Estimates for ideal, clean interfaces

Calculations on I4/mcm Hf2Ge(101) on C2/m CuAl(10-1) with ML-estimated r2SCAN+rVV10 yield a W_sep of 3.1 J m⁻².
Calculations on a film of RuB₂(100) on HfTe₅(010) with ML-estimated r2SCAN+rVV10 yield a W_sep of 1.1 J m⁻².
With ML-estimated r2SCAN+rVV10, we obtain for a film of NiGe(001) on TiSe(10-10) a W_sep of 1.1 J m⁻².
With ML-estimated r2SCAN+rVV10, we obtain for a film of HoHg(110) on PbSb₂O₆(11-20) (remark: this method failed a lab check: work of separation) a W_sep of 3.6 J m⁻².